Machine-learning estimates, not calculations

formula & method & remark & ideal work of separation (W$_{sep}$) [J/m2] \\
\hline
P4/mmm FePt(101) on I4/m Nb4N5(100) & ML-predicted r²SCAN+rVV10 & - & 2.1 \\
trigonal HfTe$_2$(0001)/tetragonal MnAl(001) & ML-predicted r²SCAN+rVV10 & - & 1.17 \\
rhombohedral LiPb(10-11)/orthorhombic MgTi$_2$O$_5$(110) & ML-predicted r²SCAN+rVV10 & this method failed a lab check: work of separation & 1.13 \\
cubic ScPtSb(110)/orthorhombic CaCl$_2$(110) & ML-predicted r²SCAN+rVV10 & - & 0.5 \\
P42/mnm MgF2(100) on F-43m ScNiBi(110) & ML-predicted r²SCAN+rVV10 & - & 0.51 \\
I4/mmm Pt2Si(112) on P4/mmm FePt(001) & ML-predicted r²SCAN+rVV10 & - & 4 \\
fluorite-type NiSi$_2$(111)/orthorhombic InBr(110) & ML-predicted r²SCAN+rVV10 & this method failed a lab check: work of separation & 0.58 \\
B2 TiRe(100)/tetragonal Fe$_2$B(001) & ML-predicted r²SCAN+rVV10 & - & 5.06 \\
hexagonal BN(0001)/cubic Xe(111) & ML-predicted r²SCAN+rVV10 & - & 0.17 \\
P-6m2 WC(11-20) on Fm-3m Rh(100) & ML-predicted r²SCAN+rVV10 & - & 5.15 \\
tetragonal BaHfN$_2$(001)/tetragonal BaTiO$_3$(100) & ML-predicted r²SCAN+rVV10 & - & 3 \\
cubic Ir(100)/orthorhombic BaPdS$_2$(110) & ML-predicted r²SCAN+rVV10 & this method failed a lab check: work of separation & 2.05 \\